Machine-learning estimates, not calculations

With ML-estimated r²SCAN+rVV10, we obtain for the Y(0001)/TiAl-terminated antiperovskite-type Ti3AlC(111) interface (remark: this method has passed no lab check, and failed one on pairs that react) a W_sep of 2.8 J m⁻².

Calculations on cubic Au(100) with a cubic AuZn(111) overlayer with ML-estimated r²SCAN+rVV10 yield a W_sep of 2.4 J m⁻².

With ML-estimated r²SCAN+rVV10, we obtain for P-421c Pd4S(001) on P-3m1 Co2AlSi2(01-11) a W_sep of 3.8 J m⁻².

Calculations on hexagonal BeO(0001)B with a cubic PbTe(111) overlayer with ML-estimated r²SCAN+rVV10 yield a W_sep of 0.6 J m⁻².

With ML-estimated r²SCAN+rVV10, we obtain for tetragonal Ti3Ge(101) with a TaN(11-20) (P-6m2) overlayer a W_sep of 4.2 J m⁻².

Calculations on cubic Pd(100) with a rhombohedral LiPb(11-20) overlayer with ML-estimated r²SCAN+rVV10 yield a W_sep of 2.9 J m⁻².

With ML-estimated r²SCAN+rVV10, we obtain for Os(0001) on C(0001) (graphite structure) (remark: this method failed its lab check) a W_sep of 0.6 J m⁻².

Calculations on trigonal BaMg2Sb2(0001) with a cubic TbZn(111) overlayer with ML-estimated r²SCAN+rVV10 (remark: this method failed a lab check: work of separation) yield a W_sep of 1.7 J m⁻².

Calculations on cubic ZnGa2O4(100) with a tetragonal MgSiAs2(001) overlayer with ML-estimated r²SCAN+rVV10 yield a W_sep of 2.9 J m⁻².

With ML-estimated r²SCAN+rVV10, we obtain for cubic Li2Se(111) with a hexagonal Zr2InN(0001) overlayer (remark: this method failed a lab check: work of separation) a W_sep of 0.8 J m⁻².

Calculations on tetragonal MgSb2O6(100) with a trigonal Ni2In3(01-11) overlayer with ML-estimated r²SCAN+rVV10 (remark: this method failed a lab check: work of separation) yield a W_sep of 1.3 J m⁻².

Calculations on cubic Ni(100) with a cubic YB6(110) overlayer with ML-estimated r²SCAN+rVV10 yield a W_sep of 3.6 J m⁻².

With ML-estimated r²SCAN+rVV10, we obtain for cubic LiGa(110) with a cubic FeRh(110) overlayer a W_sep of 2.8 J m⁻².

With ML-estimated r²SCAN+rVV10, we obtain for rhombohedral KLuS2(0001) with a hexagonal MoSe2(0001) overlayer a W_sep of 0.3 J m⁻².

With ML-estimated r²SCAN+rVV10, we obtain for cubic TbAs(100) with a cubic Al(111) overlayer a W_sep of 1.2 J m⁻².

Calculations on cubic CoSi2(111) with a cubic PdSb2(100) overlayer with ML-estimated r²SCAN+rVV10 yield a W_sep of 1.5 J m⁻².

Calculations on cubic Si(111) with an orthorhombic Ag3PSe4(010) overlayer with ML-estimated r²SCAN+rVV10 yield a W_sep of 1.7 J m⁻².

Calculations on cubic Ti3InN(100) with a cubic Ni(110) overlayer with ML-estimated r²SCAN+rVV10 yield a W_sep of 4.2 J m⁻².

With ML-estimated r²SCAN+rVV10, we obtain for tetragonal MgGeP2(101) with a tetragonal AgInS2(101) overlayer a W_sep of 1.3 J m⁻².

Calculations on Ni(111) on Si2N2O(010) (sinoite structure) with ML-estimated r²SCAN+rVV10 (remark: this method failed its lab check) yield a W_sep of 2.5 J m⁻².

Calculations on tetragonal CoPt(100) with a hexagonal Pt2Ge(10-11) overlayer with ML-estimated r²SCAN+rVV10 yield a W_sep of 3.7 J m⁻².

With ML-estimated r²SCAN+rVV10, we obtain for tetragonal In2S3(001) with a tetragonal CsAuCl3(001) overlayer a W_sep of 0.2 J m⁻².

Calculations on I4/mmm NbGa3(112) on Pm-3m LaAlO3(110) with ML-estimated r²SCAN+rVV10 (remark: this method failed a lab check: work of separation) yield a W_sep of 1.3 J m⁻².

With ML-estimated r²SCAN+rVV10, we obtain for monoclinic Cu2SiS3(010) with a monoclinic AlNbO4(110) overlayer a W_sep of 1.1 J m⁻².